These calculated values have been blurred a little, so none is exact

- cubic Sc2O3, nearest-neighbor pair of a vacant O site and F at an O site: approximate HSE06 position of the -1/-3 level above the VBM 5.45 eV
- polar orthorhombic HfO2, -4 state of Hf-site Ti with an adjacent Hf vacancy: approximate r2SCAN rate-limiting migration barrier (along [0 0 1]) 2.35 eV
- α-GaN, F interstitial: approximate HSE06 (remark: F_i can rearrange into a lower defect) thermodynamic charge transition level (+1/-1) from the valence band 0.35 eV
- 2H-WS2, Mo on W's site next to a vacancy of S: approximate HSE06 binding energy (attraction positive) for Mo_W(0) + v_S(0) → Mo_W–v_S(0) -0.02 eV
- θ-Al2O3 (C2/m), nearest-neighbor pair of Hf on the Al site and Ga substituting for Al: approximate HSE06 E_B (neutral) -0.78 eV
- α-SnO (P4/nmm), Y on the Sn sublattice as a nearest neighbour of a single Ga atom replacing Sn: approximate HSE06 binding energy (Fermi level at mid-gap) 0.36 eV
- bulk 2H-WSe2, vacancy of Se next to a vacancy of W: approximate HSE06 E_B (neutral) 2.01 eV
- rhombohedral LaAlO3, vacancy on the Al sublattice and one H atom in an interstitial position side by side: approximate HSE06 (remark: the host may rearrange around v_Al–H_i(+2); the host may rearrange around v_Al(+1)) binding energy (positive if they attract) (v_Al(+1) + H_i(+1) → v_Al–H_i(+2)) 1.96 eV